Approximate values from a learned model for known or invented materials (not calculations)

At the ML-r2SCAN with HSE06's shift level, a-Al₂O₃-B₂O₃-SiO₂ (32.4 mol% B₂O₃ and 9.5 mol% SiO₂, balance Al₂O₃) (remark: a learned potential made the glass; this method failed a lab check) shows an estimated Tauc gap of 6.39 eV.
According to ML-r2SCAN+U, monoclinic Ag₆Sr₉O₂₀ in Cm has an estimated band gap of 0.68 eV.
At the ML-r2SCAN level, a neutral oxygen vacancy defect (VO) in trigonal Ga₂TePRhO₁₀ in P-31c (O-rich) shows a formation energy of 2.93 eV.
According to ML-PBEsol, hexagonal Ti₃Mn₃GeSb₂ in P-62m has a formation energy of -0.37 eV/atom.
At the ML-r2SCAN+rVV10 level, the triclinic (C₃RhP₃ClF₇)(C₃RhP₃F₈)₃(10-2) surface in P1 shows a surface energy of 0.11 J/m2.
According to ML-r2SCAN, tetragonal Au₂Zn₂Bi in I4/mmm has an estimated band gap of 0.00 eV.
At the ML-r2SCAN level, the tetragonal Be₂TiGeN₄(001) surface in I-42m shows an ionization energy of 5.52 eV.
According to ML-r2SCAN+rVV10, monoclinic diphosphorus pentoxide (P₂O₅) in C2/m has a hole mass of 3.8 m_e.
At the ML-HSE06 level, the (311) surface of AsTeBr in F-43m (from the bulk band edges) shows an ionization energy of 5.82 eV.
According to ML-r2SCAN+rVV10, the monoclinic Ca₇Cr₇NiC₈(11-1) surface in Pc has a work function of 2.97 eV.
At the ML-r2SCAN level, crystalline PtAlC₂ in contact with a-HfO₂ (remark: a learned potential made the glass) shows a unrelaxed work of separation of 2.66 J/m².
At the ML-PBE0 level, a silver-for-aluminum substitution (AgAl) in hexagonal aluminum nitride (AlN) in P6₃mc (remark: further charges may be stable) shows a transition level above valence band (0/-1) of 2.10 eV.